Surrogate-model predictions

| Formula | Functional | Remark | Result |
|---|---|---|---|
| rutile cobalt(II) fluoride (100)/tetragonal lutetium orthovanadate (110) | ML-predicted r2SCAN+rVV10 | - | work of separation per unit area 1.17 J/m2 |
| hexagonal molybdenum diselenide (0001)/cubic silver chloride (100) | ML-predicted r2SCAN+rVV10 | - | work of separation per unit area 0.44 J/m2 |
| Cmcm TlI(111) on Cmc21 Sr2Nb2O7(010) | ML-predicted r2SCAN+rVV10 | - | work of separation per unit area 0.33 J/m2 |
| orthorhombic dicobalt silicide (001)/α-BiTaO4 (010) | ML-predicted r2SCAN+rVV10 | this method failed a lab check: work of separation | work of separation per unit area 0.74 J/m2 |
| tetragonal tantalum dioxide (100)/orthorhombic palladium monogermanide (011) | ML-predicted r2SCAN+rVV10 | - | work of separation per unit area 0.79 J/m2 |
| α-B6O (10-11)/zircon-type NbBO4 (110) | ML-predicted r2SCAN+rVV10 | - | work of separation per unit area 3.31 J/m2 |
| tetragonal tantalum tetratelluride (100)/tetragonal dicobalt boride (110) | ML-predicted r2SCAN+rVV10 | - | work of separation per unit area 1.87 J/m2 |
| Pnma Ru2Si(010) on P4/mbm Nb3B2(110) | ML-predicted r2SCAN+rVV10 | - | work of separation per unit area 5.13 J/m2 |
| I4/mmm Pt2Si(112) on Pm-3m HfRu(110) | ML-predicted r2SCAN+rVV10 | - | work of separation per unit area 4.26 J/m2 |
| bcc molybdenum (110)/hexagonal InGaO3 (0001) | ML-predicted r2SCAN+rVV10 | this method failed a lab check: work of separation | work of separation per unit area 2.41 J/m2 |
| Pm-3m Pd3Sn(111) on Fd-3m LaPt2(111) | ML-predicted r2SCAN+rVV10 | - | work of separation per unit area 2.94 J/m2 |
| hexagonal carbon (0001)/trigonal gallium phosphate (0001) | ML-predicted r2SCAN+rVV10 | this method failed a lab check: work of separation | work of separation per unit area 0.37 J/m2 |
| titanium (0001)/spinel-structured magnesium gallate (001) | ML-predicted r2SCAN+rVV10 | this method failed a lab check: a work of adhesion's change between two substrates | interface separation energy 2.59 J/m2 |
| F-43m TiCoSb(100) on Fd-3m ZnGa2O4(100) | ML-predicted r2SCAN+rVV10 | - | work of separation per unit area 2.75 J/m2 |
| rhombohedral gallium oxide (01-12)/orthorhombic rhodium(III) oxide (100) | ML-predicted r2SCAN+rVV10 | - | work of separation per unit area 3.42 J/m2 |
| Cu3Au-type PaIr3 (111)/cubic neodymium hexaboride (111) | ML-predicted r2SCAN+rVV10 | - | work of separation per unit area 3.94 J/m2 |
| orthorhombic platinum digermanide (010)/hexagonal cadmium (10-11) | ML-predicted r2SCAN+rVV10 | - | work of separation per unit area 1.57 J/m2 |
| aluminum (001)/rock salt-structured scandium nitride (001) | ML-predicted r2SCAN+rVV10 | this method failed its lab check | interface separation energy 1.1 J/m2 |
| Pm-3m LaZn(111) on Pm-3m NdB6(111) | ML-predicted r2SCAN+rVV10 | - | work of separation per unit area 1.96 J/m2 |
| cubic copper(I) bromide (110)/cubic magnesium selenide (100) | ML-predicted r2SCAN+rVV10 | - | work of separation per unit area 0.43 J/m2 |
| hexagonal strontium (0001)/tetragonal zirconium silicon sulfide (001) | ML-predicted r2SCAN+rVV10 | - | work of separation per unit area 1.5 J/m2 |
| P-6m2 WN(10-10) on R-3m KHoS2(10-14) | ML-predicted r2SCAN+rVV10 | this method failed a lab check: work of separation | work of separation per unit area 0.64 J/m2 |
| osmium (0001)/B-terminated aluminium diboride-structured magnesium diboride (0001) | ML-predicted r2SCAN+rVV10 | this method has passed no lab check, and failed one on pairs that react | interface separation energy 5.56 J/m2 |
| Pm-3m ErMg(110) on P21/c MoO2(100) | ML-predicted r2SCAN+rVV10 | - | work of separation per unit area 3.38 J/m2 |
| orthorhombic yttrium monosilicide (001)/1T-PtTe2 (0001) | ML-predicted r2SCAN+rVV10 | - | work of separation per unit area 1.04 J/m2 |
| pyrochlore bismuth ruthenate (100)/fcc copper (110) | ML-predicted r2SCAN+rVV10 | - | work of separation per unit area 2.02 J/m2 |
| copper (111)/rhombohedral perovskite-structured lanthanum aluminate (10−14) | ML-predicted r2SCAN+rVV10 | this method failed a lab check: a work of adhesion's change between two substrates | interface separation energy 1.06 J/m2 |
| Ruddlesden-Popper Ca3Ti2O7 (100)/tetragonal SmSF (001) | ML-predicted r2SCAN+rVV10 | - | work of separation per unit area 1.02 J/m2 |
| hexagonal technetium (0001)/tetragonal Ta2Ni (110) | ML-predicted r2SCAN+rVV10 | - | work of separation per unit area 5.46 J/m2 |
| hcp osmium (10-11)/hexagonal ZrNi3 (10-11) | ML-predicted r2SCAN+rVV10 | - | work of separation per unit area 5.36 J/m2 |
| D03 triiron silicide (110)/tetragonal titanium trialuminide (001) | ML-predicted r2SCAN+rVV10 | - | work of separation per unit area 3.69 J/m2 |
| trigonal tantalum hemicarbide (01-11)/delafossite PtCoO2 (0001) | ML-predicted r2SCAN+rVV10 | - | work of separation per unit area 6.03 J/m2 |